Estimated by a model fitted to DFT

4H-SiC [P63mc], Zn on C's site next to interstitial Si; ML-HSE (remark: shallow levels aren't counted); transition level below conduction band (+3/+2): 3.1 eV
gallium(III) nitride, Cl_N-As_N; ML-estimated HSE (remark: shallow levels aren't counted); transition level below conduction band (+2/0): 0.21 eV